# Machine-learning estimates for real and hypothetical materials (not simulated directly)

When GaPd<sub>2</sub>InAl (No. 38) is calculated with ML-DFT (r2SCAN), the product of resistivity and electron mean free path along the least favourable axis is 20.2 ×10⁻¹⁶ Ω m².
We ran ML-DFT (r2SCAN) on SrBr<sub>2</sub> (No. 61) and found that its crystal density is 4.12 g/cm^3.
When Hg<sub>2</sub>Sr<sub>3</sub>CaO<sub>6</sub> (No. 2) is calculated with ML-r2SCAN+rVV10, the energy difference between the first and second conduction bands is 0.86 eV.
We ran ML-DFT (r2SCAN) on a Zn<sub>3</sub>Sb<sub>2</sub>Se<sub>6</sub>S(010) slab (No. 12) and found that its half the trace of the surface stress tensor (tensile positive) is 0.13 N/m.
When Sr2NdSbO6 (P21/c) is calculated with ML-DFT (r2SCAN), the high-frequency polarizability α<sub>∞</sub> is 16.9 Å³ per formula unit.
When Na2CaTa2O7 (Cmcm) is calculated with ML-r2SCAN shifted to the HSE06 gap, the lowest photon energy with direct absorption coefficient α<sub>dir</sub> ≥ 10 μm⁻¹ is 5.26 eV.
When the ZnO/Mg<sub>0.375</sub>Hg<sub>0.0625</sub>Zn<sub>0.5625</sub>O interface on a (10−10) HgO substrate is calculated with ML-HSE06 + spin-orbit coupling, the predicted bandgap of Mg<sub>0.375</sub>Hg<sub>0.0625</sub>Zn<sub>0.5625</sub>O is 2.49 eV.
We ran ML-DFT (r2SCAN) on Sr<sub>2</sub>MgSi<sub>2</sub>IrPd<sub>2</sub> (No. 43) and found that its interband part of Im ε(ω) at a photon energy of 0.75 eV is 32.3.
When the orthorhombic BaGeO<sub>3</sub>(001)/tetragonal Ba<sub>2</sub>HfS<sub>4</sub>(001) interface is calculated with ML-r2SCAN+rVV10, the minimum interfacial distance is 2.64 Å.
We ran ML-DFT (r2SCAN) on Ga<sub>4</sub>B<sub>2</sub>Mo<sub>6</sub>N<sub>3</sub> (No. 194) and found that its interband part of Im ε(ω) at a photon energy of 3 eV is 19.1.
When ScCuZr (No. 51) is calculated with ML-DFT (r2SCAN), the lowest bulk plasmon energy is 14.2 eV.
We ran ML-DFT (r2SCAN) on Co4Ag (P1) and found that its mean vibrational frequency is 178 cm⁻¹.